Machine-learning estimates, not calculations

Calculations on aluminum(111) grown on strontium zinc oxide (001) with surrogate r2SCAN+rVV10 (remark: this method failed a lab check: work of separation) yield a work of separation of 1.5 J/m².
Calculations on Pm-3m NdHg(100) on P-3m1 Tm2O2S(01-11) with surrogate r2SCAN+rVV10 (remark: this method failed a lab check: work of separation) yield a work of separation of 2.2 J/m².
With surrogate r2SCAN+rVV10, we obtain for tungsten(110)/tantalum disilicide (10−11) (remark: this method has passed no lab check, and failed one on pairs that react) a work of separation of 4.5 J/m².
Calculations on SrPd5(0001) grown on rhombohedral indium monoselenide (0001) with surrogate r2SCAN+rVV10 (remark: this method failed a lab check: work of separation) yield a work of separation of 1.2 J/m².
With surrogate r2SCAN+rVV10, we obtain for aluminum arsenide (110) grown on lithium orthoniobate (110) a work of separation of 0.8 J/m².
With surrogate r2SCAN+rVV10, we obtain for C2/m SrBi2O4(100) on I4/m Ba2CaWO6(110) a work of separation of 0.5 J/m².
With surrogate r2SCAN+rVV10, we obtain for cerium(001)/Ti-terminated lead titanate (100) (remark: this method failed a lab check: a work of adhesion's change between two substrates) a work of separation of 2.6 J/m².
With surrogate r2SCAN+rVV10, we obtain for Fm-3m NaH(100) on Pa-3 MgSe2(100) a work of separation of 0.4 J/m².
With surrogate r2SCAN+rVV10, we obtain for scandium oxysulfide (0001) grown on KTbS2(10-14) a work of separation of 0.5 J/m².
With surrogate r2SCAN+rVV10, we obtain for silver(001)/V-terminated trivanadium silicide (111) (remark: this method has passed no lab check, and failed one on pairs that react) a work of separation of 2.7 J/m².
With surrogate r2SCAN+rVV10, we obtain for Y(0001) on NbN(110) (rock salt structure) (remark: this method has passed no lab check, and failed one on pairs that react) a work of separation of 3.9 J/m².
Calculations on P4132 Mo3Al2C(100) on Fm-3m Ir(111) with surrogate r2SCAN+rVV10 yield a work of separation of 4.8 J/m².
Calculations on titanium aluminide (110) grown on vanadium diboride (10-11) with surrogate r2SCAN+rVV10 yield a work of separation of 3.7 J/m².
Calculations on zirconium(10-11) grown on titanium ditelluride (0001) with surrogate r2SCAN+rVV10 yield a work of separation of 2 J/m².
With surrogate r2SCAN+rVV10, we obtain for niobium(110) grown on chromium(110) a work of separation of 4 J/m².
Calculations on Sb2Te(0001) grown on rhodium(110) with surrogate r2SCAN+rVV10 yield a work of separation of 2.9 J/m².